At the ML-r²SCAN level, Ag3Tm2KSe5 [P1, triclinic] shows an effective mass of holes of 0.56 m_0. At the ML-HSE level, Rb2BeSiS4 [C2/c] shows an E_f of -1.19 eV per atom. At the ML-r²SCAN level, melt-quenched amorphous ZrO2-Al2O3-Y2O3-HfO2 (17.4 mol% Al2O3, 9.9 mol% HfO2 and 6.8 mol% Y2O3, balance ZrO2) (remark: a learned potential made the glass) shows a static dielectric constant ε0 of 19.0. According to ML-r²SCAN, Ga25As6P9S15 [I4/mmm, tetragonal] has an optical dielectric constant calculated with r2SCAN of 7.92. At the ML-r2SCAN+rVV10 level, Sc(0001) on TiN(110) (rock salt structure) (remark: this method failed a lab check) shows an interfacial work of separation of 4.00 J m-2. At the ML-r²SCAN level, a neutral O vacancy in CaTe2O7 [Imma] (O-rich) shows a formation energy of 1.52 eV. According to ML-r²SCAN, amorphous Mo43Zr57 (remark: a learned potential made the glass; the modulus is about 15% above a fully relaxed glass's) has a tensile modulus of 84 GPa. At the ML-HSEsol level, Al8Sn16AuAg7Te32 [I-42m, tetragonal] shows an estimated band gap Eg of 0.79 eV. At the ML-r²SCAN level, a dilute Ge solute in Zr [P63/mmc] shows an enthalpy of solution from the pure element of -1.07 eV. At the ML-r²SCAN level, a-Co53Hf27P12Si8 (remark: a learned potential made the glass; the modulus is about 15% above a fully relaxed glass's) shows a tensile modulus of 160 GPa. At the ML-HSE06+SOC level, Al0.875Ga0.125P0.6875Sb0.3125/In0.3125Al0.6875As0.25P0.75 grown on GaSb0.125P0.875(001) (remark: this method failed a lab check) shows a conduction band lineup (second layer measured from the first layer) of 0.10 eV. According to ML-r²SCAN, F-terminated diamond(100) covered by Ni3Si has an interface energy per unit area of -2.10 J m-2.